Calculated results with some random noise added

crystal; space group; system; theory; remark; result
HZO (HfZrO₄); Pc, #7; Ti–La defect pair (Ti_Hf–La_Hf), modeled as an ordered alloy; approximate HSE06; "the host may rearrange around La_Hf–Ti_Hf(+2); the host may rearrange around La_Hf(+1)"; complex binding energy ((La_Hf–Ti_Hf)[2+] from La_Hf[+] + Ti_Hf[+], positive = bound) 0.25 eV
wurtzite GaN; P63mc; As on N's site next to Si on Ga's site; approximate HSE06; -; complex binding energy ((As_N–Si_Ga)[+] from As_N[0] + Si_Ga[+], positive = bound) 0.06 eV
beta-silicon carbide; -; vacancy–O defect pair (V_C–O_C); approximate HSE06; -; complex binding energy ((O_C–V_C)[+] from O_C[+] + V_C[0], positive = bound) 1.27 eV
β-gallium oxide; -; Fe–Ca defect pair (Fe_Ga–Ca_Ga); approximate HSE06; -; complex binding energy ((Ca_Ga–Fe_Ga)[−] from Ca_Ga[−] + Fe_Ga[0], positive = bound) 0.23 eV
polar orthorhombic hafnium oxide; Pca2₁, #29; O–Ti defect pair (Oᵢ–Ti_Hf); approximate HSE06; -; complex binding energy ((Ti_Hf–Oᵢ)[2−] from Ti_Hf[0] + Oᵢ[2−], positive = bound) -0.07 eV
h-boron nitride; -; Be–Be defect pair (Be_B–Be_B); approximate HSE06; -; complex binding energy ((Be_B–Be_B)[−] from Be_B[−] + Be_B[0], positive = bound) 0.04 eV